Surrogate-model predictions

Q: What does estimated HSE06 give for Zr_i diffusion in diamond-cubic C (2+ charge state)?
A: The migration barrier is 2.65 eV.

Task: estimate the ML-estimated HSE06 result for Lu_i diffusion in wurtzite ZnO (3+ charge state).
Answer: migration barrier 1.13 eV

Task: estimate the ML-predicted HSE06 result for diffusion of O-site Br via O vacancies in polar orthorhombic HfO2 (1+ charge state).
Answer: migration barrier 2.94 eV

Task: estimate the ML-predicted HSE06 result for Ge migration by the interstitial mechanism in GaSb (F-43m) (zinc-blende, charge +2).
Answer: migration barrier 1.21 eV

Task: estimate the surrogate r2SCAN result for As_i diffusion in rutile GeO2 (5+ charge state).
Answer: migration barrier 1.34 eV

Q: What does ML-HSE06 give for Be_i diffusion in zinc-blende BN (2+ charge state)?
A: The migration barrier is 1.73 eV.

Task: estimate the ML-predicted r2SCAN result for diffusion of C-site Re via C vacancies in 3C-SiC (1- charge state).
Answer: migration barrier 4.61 eV

Task: estimate the surrogate r2SCAN result for Hf_i diffusion in zinc-blende CdTe (neutral charge state).
Answer: migration barrier 1.08 eV

Q: What does ML-predicted r2SCAN give for diffusion of Te-site Si via Te vacancies in zinc-blende ZnTe (2- charge state)?
A: The migration barrier is 2.07 eV.

Task: estimate the ML-r2SCAN result for C migration by the interstitial mechanism in Cu2O (Pn-3m) (cuprite, charge -2).
Answer: migration barrier 1.17 eV

Task: estimate the ML-estimated HSE06 result for Ge_i diffusion in wurtzite GaN (neutral charge state).
Answer: migration barrier 1.25 eV

Q: What does estimated r2SCAN give for Ru_i diffusion in zinc-blende GaP (3+ charge state)?
A: The migration barrier is 1.52 eV.

Task: estimate the ML-HSE06 result for Cr_i diffusion in fluorite-type CaF2 (1+ charge state).
Answer: migration barrier 1.97 eV

Q: What does estimated r2SCAN give for diffusion of N-site Ni via N vacancies in WC-type TaN?
A: The migration barrier is 4.32 eV.

Q: What does surrogate r2SCAN give for Zr_i diffusion in rhombohedral YOF (neutral charge state)?
A: The migration barrier is 1.54 eV.

Q: What does surrogate HSE06 give for diffusion of Al-site Ni via Al vacancies in corundum Al2O3 (4- charge state)?
A: The migration barrier is 2.25 eV.

Task: estimate the ML-predicted r2SCAN result for H_i diffusion in α-quartz SiO2 (1+ charge state).
Answer: migration barrier 0.43 eV

Task: estimate the ML-predicted HSE06 result for As_i diffusion in bixbyite In2O3 (1+ charge state).
Answer: migration barrier 1.15 eV

Task: estimate the ML-r2SCAN result for Ag_i diffusion in zircon-type HfSiO4 (2+ charge state).
Answer: migration barrier 0.28 eV

Task: estimate the ML-predicted r2SCAN result for Sc migration by the interstitial mechanism in ZnS (F-43m) (zinc-blende, charge +1).
Answer: migration barrier 1.2 eV

Task: estimate the ML-r2SCAN result for diffusion of Be-site Ba via Be vacancies in wurtzite BeO (2- charge state).
Answer: migration barrier 3.03 eV

Q: What does surrogate r2SCAN give for diffusion of O-site S via O vacancies in tetragonal ZrO2 (2+ charge state)?
A: The migration barrier is 1.58 eV.

Q: What does ML-predicted HSE06 give for K_i diffusion in zinc-blende InP (1+ charge state)?
A: The migration barrier is 1.12 eV.

Task: estimate the ML-estimated r2SCAN result for diffusion of Ti-site Au via Ti vacancies in rock-salt TiC.
Answer: migration barrier 5.24 eV

Q: What does ML-r2SCAN give for C_i diffusion in tetragonal SnO (neutral charge state)?
A: The migration barrier is 1.26 eV.

Task: estimate the ML-estimated r2SCAN result for diffusion of Si-site Nb via Si vacancies in fluorite-type CoSi2.
Answer: migration barrier 2.11 eV

Q: What does surrogate r2SCAN give for diffusion of Si-site Ga via Si vacancies in diamond-cubic Si (1+ charge state)?
A: The migration barrier is 1.4 eV.

Task: estimate the ML-r2SCAN result for Ni migration by the interstitial mechanism in SiGe (F-43m) (ordered zinc-blende, charge 0).
Answer: migration barrier 0.46 eV